The numbers that follow are not calculations or measurements: all are machine-learned estimates of what the specified method would give. Some random noise has been added.

For reference, the ML-predicted HSE06 attachment energy (one extra neutral interstitial joining a neutral cluster, positive if bound) for a vacancy decorated with one Bi on adjacent substitutional sites in diamond-cubic germanium (Fd-3m, cubic) with the Ti interstitial attached is 2.4 eV.
Method: ML-predicted HSE06; property: pairing energy for neutral defects (energy cost of separating the pair); structure: the (Pd(i) + Ga(In)) complex in bixbyite In2O3; value: 1.54 eV.
In this work, the work of separation (relaxed separated slabs minus the joined interface, per unit area, with the impurity on its preferred side) for the In(101)/Al-terminated AlB2(0001) (aluminium diboride type) stack with 4.3 atoms of N per square nanometre between the layers (remark: not checked against measurements) at the ML-predicted r²SCAN level is about 0.8 J/m².
Our ML-predicted HSE06 estimate of the binding energy for one O atom in place of a host Mo atom next to an extra Cu atom on the monolayer in ML MoTe2 (remark: all defects neutral) is 1.8 eV.
The ML-predicted HSE06 number for the binding energy E_b for neutral pair from neutral constituents (positive = bound) of S on Si's site next to interstitial Zn in zinc-blende SiGe (F-43m, an ordered alloy) is 1.8 eV.
The table lists the ML-predicted r²SCAN solute segregation energy (energy with the dopant at its preferred interface site less that with it in the semiconductor) for Ge substituting for Si at the interface of Ca (fcc) on Si(111) (remark: an idealized interface) as -0.3 eV.
System: the C_i–Mn_i complex in A-lanthanum oxide; functional: ML-predicted HSE06; E_bind (neutral defects, positive if bound): 4.1 eV.
The ML-predicted HSE06 result for the total association energy (energy released when the vacancy and all dopants come together, all species neutral) of a single Sn3MgV defect in diamond-cubic Ge is about 2.7 eV.
When one F atom in an interstitial position where RuO2 meets Si(110) (remark: an idealized interface) is treated with ML-predicted r²SCAN, the interfacial dopant segregation energy is -2.1 eV.
Based on ML-predicted HSE06, the binding energy (positive if they attract) (between neutral defects) for the S(Si)–Sc(i) center in Si-I is estimated at 1.1 eV.
We consider the Ta(110)/TiN(110) (rock salt type) interface with 3.4 atoms of Cl per square nanometre (remark: this method has passed no lab check, and failed one on pairs that react), for which the ML-predicted r2SCAN+rVV10 separation energy per unit area (after relaxation, impurity kept on the side that minimizes the energy) is 1.8 J/m².
For an extra Mo atom between lattice sites at the plane of contact between Ta2AlC and Si(111) (remark: an idealized interface), the dopant segregation energy at the ML-predicted r²SCAN level of theory is about -2.1 eV.
We report the ML-predicted HSE06 association energy for neutral pair from neutral constituents (isolated defects minus complex) for F on C's site next to Mn on Si's site in 4H-SiC (P63mc) as about 2.6 eV.
Property: Eb for neutral pair from neutral constituents (energy released on pairing); system: a complex of substitutional Sb on the S site and substitutional Se on the S site in zinc-blende ZnS; ML-predicted HSE06 value: about 0.37 eV.
Within ML-predicted HSE06, the binding energy Eb (neutral pair from neutral constituents, positive = bound) for the vacancy–palladium complex (V(O)–Pd(Al)) in θ-aluminum oxide (C2/m) comes to 2.2 eV.
Based on ML-predicted r²SCAN, the segregation energy (dopant energy at the best interface site minus that inside the semiconductor) for the vanadium interstitial where ZrC meets Si(110) (remark: an idealized interface) is estimated at -1.89 eV.
Evaluating the E_b for neutral defects (isolated defects minus complex) for Te on Si's site next to interstitial W in diamond cubic Si (Fd-3m) with ML-predicted HSE06 gives 0.45 eV.
The ML-predicted r²SCAN value of the relaxed separation work for the Al(001)/Ti-terminated TiB2(0001) (aluminium diboride type) interface with 9.5e14 S atoms per square centimetre (remark: not checked against measurements) is about 1.0 J/m².
